The numbers that follow are not calculations or measurements: all are machine-learned estimates of what the specified method would give. Some random noise has been added.

The short answer is that the surrogate HSE06 neutral-state binding energy for interstitial Al next to the Be-on-In substitution in InGaZnO4 (P2/m) is 5.4 eV.
Q: What is the surrogate r2SCAN bulk-to-interface transfer energy (dopant energy at the best interface site minus that in the semiconductor) for the C interstitial located at the Si(001)/EuSi2 boundary (remark: an idealized interface)? A: -3.37 eV.
Q: What is the surrogate r2SCAN interface segregation energy (referenced to the dopant inside the semiconductor, negative if the best interface site attracts it) for an extra Zn atom between lattice sites placed at the amorphous Mg0.8Al0.2O1.1-on-Si(001) interface (remark: an idealized interface; a learned potential made the glass)? A: about -0.2 eV.
The surrogate r2SCAN+rVV10 number for the work of separation of the La(111)/HfC(001) (rock salt structure) boundary decorated with a sheet density of 1.4e15 Ti atoms per cm² (remark: this method has passed no lab check, and failed one on pairs that react) is 2.6 J/m².
The value we adopt for the surrogate HSE06 association energy (energy released on pairing, with all species neutral) of a single Pt atom replacing Ge next to the W-on-Ge substitution in SiGe is 0.4 eV.
At the surrogate HSE06 level, the trapping energy (energy released when the neutral cluster binds one more neutral interstitial) for an interstitial Cr atom trapped by a vacant site bordered by one Al in substitutional positions in Si (Fd-3m) is 2.9 eV.
